According to ML-DFT-r2SCAN, Th3La5Ge6(21-34) surface in R3 has an adsorption energy E_ads of H at the r2SCAN level of -1.02 eV.

According to ML-r2SCAN with HSE06 band edges, RhTe on a Si(111) substrate (remark: this method failed a lab check) has a φ_Bn of 0.52 eV.

At the ML-DFT-r2SCAN level, Bi3CdCs3F14 in I4/m shows a hole effective mass m_h* of 2.41 mₑ.

According to ML-RPBE, the (001) surface of SrLa5As6 in C2/m has a RPBE-calculated hydrogen adsorption energy ΔE_H* of -0.29 eV.

According to ML-r2SCAN+rVV10, AsPO4 in Pnma (at 300 K) has an isotopically pure κ_ph of 3.9 W m-1 K-1.

According to an ML model of a dielectric-dependent hybrid with spin–orbit coupling, YScO3/K0.5Ag0.5SbO3 on Sr0.5Pb0.5TiO3(001) (remark: this method failed a lab check) has a conduction band discontinuity ΔE_c (positive if higher in K0.5Ag0.5SbO3) of -4.04 eV.

According to ML-r2SCAN+rVV10, a-Si12S36Se52 (remark: a learned potential made the glass) has a Young's modulus of 10.6 GPa.

According to ML-DFT-r2SCAN, NbFeCa2C3 in Cm has a formation enthalpy of -0.13 eV per atom.

At the ML-r2SCAN+rVV10 level, GaBa3S4Br in Pnma (at 300 K) shows an isotopically pure κ_ph of 0.75 W m-1 K-1.

At the ML model of a learned potential level, amorphous Ge17As24Se59 shows a dens. of 4.09 g/cm3.

According to ML-DFT-r2SCAN, the (010) surface of MgZrInGa in Pmmm has a surface energy of 1.17 J/m^2.

According to ML-r2SCAN and r2SCAN+rVV10, Zn3TeS2 in Cc has a static k value of 9.4.

At the ML-DFT-HSE06 level, Rb2SnTe2 in C2/c shows a predicted bandgap energy of 1.69 eV.

At the ML-r2SCAN, quasi-harmonic to first order level, Ag14Ba12SbP14 in Cm shows an average linear CTE at 300 K (r2SCAN) of 15.7 ppm/°C.

At the ML-r2SCAN+rVV10 level, 1L-WSi2N4 supported on Pt(111) shows an unrelaxed W_sep of 0.56 J/m^2.

At the ML-DFT-r2SCAN level, Ti4MnSr10O20 in I4/mmm shows a bulk modulus of 142 GPa.

At the ML-DFT-HSE06 level, AlMgSbS in R3m shows a formation enthalpy of -0.82 eV per atom.

At the ML-DFT-r2SCAN level, NaCO2F in P21/m shows a formation enthalpy of -1.92 eV per atom.

According to ML-r2SCAN+rVV10 with HSE06 band edges, the Fe(110)/YVO4(110) (zircon type) interface has a φ_Bn of 0.41 eV.

According to ML-DFT-r2SCAN, Ti3SiN4 in I-43m has a formation enthalpy of -1.50 eV per atom.

According to ML-r2SCAN+rVV10, Pmc21 AlGaN2(010) [wurtzite (10-10)] on R-3m LiRhO2(10-14) (remark: this method failed a lab check) has a work of separation (WoS) of 2.12 J/m^2.

At the ML-DFT-r2SCAN level, Ir3As2 in P-3m1 shows an unscreened plasma frequency of 5.98 eV.

At the ML-DFT-HSE06 level, K2Np4FeAg7O18 in P-1 shows an electronic part of the relative permittivity (ε_el) of 4.89.

At the ML-r2SCAN+rVV10 level, Im-3m Ta(110) on Pa-3 ZnSe2(110) (remark: this method failed a lab check) shows a work of separation (WoS) of 3.75 J/m^2.